Machine-learning estimates, not calculations

Task: estimate the estimated HSE06 result for Sc at a site normally held by Si with Sn occupying one Si site as its nearest neighbour in 4H-SiC.
Answer: neutral binding energy -0.05 eV

Task: estimate the ML-predicted HSE06 result for the Te_O-Ti_Zr pair in Hf0.5Zr0.5O2 in hafnia's polar orthorhombic form, with Hf and Zr in alternate (001) planes (remark: shallow levels aren't counted).
Answer: -1/-2 thermodynamic level (from VBM) 5.01 eV

Q: What does estimated HSE06 give for one Fe atom in place of a host Al atom adjacent to interstitial Be in α-Al2O3?
A: The reaction energy gain for Fe_Al(-1) + Be_i(+1) → Fe_Al–Be_i(0) is 2.13 eV.

Q: What does surrogate HSE give for a defect pair of an interstitial vanadium atom and substitutional F on the O site in m-HfO2 (remark: shallow levels aren't counted)?
A: The (4+/3+) charge transition level above the VBM is 2.24 eV.

Q: What does ML-predicted HSE06 give for a complex of silver substituting for silicon and interstitial copper in c-Si?
A: The binding energy (attraction positive) for Ag_Si(-1) + Cu_i(+1) → Ag_Si–Cu_i(0) is 0.99 eV.

Q: What does ML-predicted HSE06 give for a nearest-neighbor pair of a W_Ga substitution and Mg in place of one Ga atom in wurtzite GaN (P63mc)?
A: The binding energy of the neutral pair is 3.34 eV.

Task: estimate the surrogate HSE06 result for a complex of germanium on the gallium site and a cobalt atom at an interstitial site in beta-Ga2O3 (C2/m) (remark: shallow levels aren't counted).
Answer: charge transition level (+3/+2) below the conduction band minimum 2.09 eV